{"formula": "W3MoS8", "sg": "P-6m2", "case": "at 300 K", "xc": "ML-DFT-r2SCAN", "isotopically pure lattice thermal conductivity [W/(m K)]": 134}
{"formula": "ordered Sr0.5Ca0.5CoPd", "sg": "C2/m, monoclinic", "xc": "ML-DFT (LDA)", "shear modulus [GPa]": 31.7}
{"formula": "BaLa2PdO5", "sg": "P4/mbm", "case": "K on Ba's site, in the growth that favours it most", "xc": "ML-r2SCAN with HSE06 band edges", "remark": "further charges may be stable", "formation energy with Fermi level in mid gap [eV]": -0.78}
{"formula": "Si0.75Ge0.25/Si0.875Ge0.125 on GaAs(001)", "xc": "ML-HSE06 with spin–orbit coupling", "remark": "this method failed a lab check", "electron barrier from the first layer into the second [eV]": -0.09}
{"formula": "melt-quenched amorphous Ta2O5-SiO2-HfO2 (29.2 mol% SiO2 and 24.8 mol% HfO2, balance Ta2O5)", "xc": "ML-r2SCAN+rVV10", "remark": "a learned potential made the glass", "formation energy [eV/atom]": -3.11}
{"formula": "melt-quenched amorphous Si0.73Al0.27O1.6N0.18", "xc": "ML-r2SCAN+rVV10", "remark": "a learned potential made the glass", "density [g/cm³]": 2.47}
{"formula": "ZnCu4Sn5", "sg": "P4/mmm, tetragonal", "xc": "ML-DFT-r2SCAN", "plasma frequency [eV]": 7.68}
{"formula": "Ta2TiO7", "sg": "Pnna, orthorhombic", "case": "Ti_Ta, growth conditions most conducive to defect formation", "xc": "ML-r2SCAN with HSE06 band edges", "remark": "further charges may be stable", "formation energy with Fermi level in mid gap [eV]": 0.51}
{"formula": "melt-quenched amorphous Nb2O5-GeO2-SrO (31.9 mol% GeO2 and 29.2 mol% SrO, balance Nb2O5)", "xc": "ML-r2SCAN+rVV10", "remark": "a learned potential made the glass", "formation energy [eV/atom]": -2.72}
{"formula": "film of barium molybdate (001) (I4_1/a) on silicon carbide (110) (F-43m), coincidence cell 3", "xc": "ML-r2SCAN+rVV10 with HSE06 band edges", "valence offset (film less substrate) [eV]": -3.21}
{"formula": "CdY2Se4", "sg": "P1, triclinic", "case": "yttrium–cadmium anti-site defect pair, charge: 0", "xc": "ML-DFT-r2SCAN", "energy to exchange two nearby atoms [eV]": 1.14}
{"formula": "MnPd3Pt", "sg": "Cmcm", "xc": "ML-DFT-r2SCAN", "estimated band gap [eV]": 0.00}
{"formula": "melt-quenched amorphous Se45Ge25S25Sb5", "xc": "ML-r2SCAN+D3", "remark": "a learned potential made the glass", "formation energy [eV/atom]": -0.19}
{"formula": "Y2OS2", "sg": "P2_1/c, monoclinic", "case": "Zr_Y", "xc": "ML-DFT-HSE06", "remark": "further charges may be stable", "transition level above valence band (+1/0) [eV]": 2.90}
{"formula": "ordered CaIr2Ge1.5Si0.5", "sg": "P-4m2, tetragonal", "xc": "ML-DFT-r2SCAN", "estimated band gap [eV]": 0.00}
{"formula": "Fe(110) on TiO2-ended SrTiO3(001) (cubic perovskite structure)", "xc": "ML-r2SCAN+rVV10 with HSE06 band edges", "electron barrier [eV]": 0.23}